Properties predicted by machine learning for possibly hypothetical materials (not calculations).

[ML-r2SCAN] Ni7Ga3O13I [F-43c, cubic]: distance to the next conduction band of its spin = 0.09 eV